{"formula": "amorphous HfO2 on monolayer WSe2", "xc": "ML-r²SCAN with hybrid band edges", "remark": "a learned potential made the glass; this method failed a lab check", "conduction-edge offset (barrier for electrons) [eV]": 1.53}
{"formula": "Sr2Zr2Fe6B3Pt5", "sg": "Pnma", "xc": "ML-r²SCAN", "Drude plasma frequency [eV]": 1.80}
{"formula": "Ba12Th7IrBr5Cl42", "sg": "I-42d", "case": "temperature: 300", "xc": "ML-r²SCAN+rVV10", "average LTC at 300 K excluding isotope scattering, from r2SCAN Boltzmann transport calculations [W/(m K)]": 0.60}
{"formula": "β-(AlxGa1−x)2O3 (x = 0.25)/β-Al1.25In0.25Ga0.5O3 heterojunction grown on β-Al0.25Ga1.75O3(010)", "xc": "an ML model of a dielectric-dependent hybrid + SOC", "remark": "this method failed a lab check", "conduction band offset of β-Al1.25In0.25Ga0.5O3 with respect to β-Al0.5Ga1.5O3 [eV]": 0.25}